Formula  Symmetry  Theory  Modulus of rigidity (G) [GPa]
Ag₃Ga₉Sr  #12  ML-r2SCAN meta-GGA  19.7
Mn₂Pt₅Zn  #55  ML-r2SCAN meta-GGA  79